SrFeGe(PO4)3 [P21] | ML-r2SCAN+U and HSE06 | total (electronic + ionic) dielectric constant: 9
In2AsP [R3m, #160], H_i defect | ML-r2SCAN+rVV10 with HSE06 band edges (remark: further charges may be stable) | ε(+1/0) − Ev: 0.8 eV
NiV2S4 [C2/m, #12], neutral Va_V defect, V-rich limit | ML-r²SCAN | E_f: 3.7 eV
CaH2(011) (Pnma) deposited on SrZrO3(001) (Pnma), coincidence cell 3 | ML-r2SCAN+rVV10 (remark: this method failed a lab check) | work per unit area to separate the interface into two free surfaces: 1.6 J/m^2